Output of a DFT surrogate

| compound | space group | system | functional | remark | result |
|---|---|---|---|---|---|
| Mo2Os2N | I4 | - | ML-DFT-r2SCAN | - | plasma frequency 4.21 eV |
| monolayer Bi2Te3 on Pb(110) | - | - | ML-r2SCAN+rVV10 | - | unrelaxed work of separation 0.45 J/m² |
| CsPSeSr2 | Immm | - | ML-r2SCAN+rVV10 | - | electron effective mass 0.38 electron masses |
| amorphous Zr0.6La0.4O1.8 on Ga2AsP | - | - | ML-r2SCAN with hybrid band edges | a learned potential made the glass; this method failed a lab check | electron barrier 1.40 eV |
| monoclinic SrCaC₂O₆ | P2₁/m | strontium antisite on the calcium site (Sr_{Ca}), in the growth limit that most favours this defect | ML-r2SCAN with HSE06 band edges | further charges may be stable | formation energy with Fermi level in mid gap 0.28 eV |
| La2NiRh4Sb3 | C2/m | - | ML-DFT-r2SCAN | - | formation energy -0.81 eV per atom |
| rhombohedral Tc₅OsN₃ | R3m | - | ML-DFT-HSE06 | - | predicted band gap 0.00 eV |
| Y₀.₇Pr₀.₃O₁.₅/monolayer MoS₂ | - | - | ML-r2SCAN with hybrid band edges | a learned potential made the glass; this method failed a lab check; 4f levels left out | electron barrier 3.51 eV |
| Fm-3m NaCl(100) on P63/m Ba4Nb2O9(10-10) | - | - | ML-r2SCAN+rVV10 with HSE06 band edges | - | valence offset (film less substrate) -1.65 eV |
| Re(0001) coating on YTaO₄(010) (M′-fergusonite type) | - | - | ML-r2SCAN+rVV10 | this method failed a lab check | work of separation 0.98 J/m² |
| glassy TiO₂/Al₂O₃-doped HfO₂ (5.1 mol% TiO₂ and 2.6 mol% Al₂O₃) | - | - | ML-r2SCAN+rVV10 | a learned potential made the glass | Young's modulus 150 GPa |
| (0 1 3)-oriented orthorhombic CaTa₃B₂PtC₁₇ surface | Imma | - | ML-DFT-r2SCAN | - | work function 4.35 eV |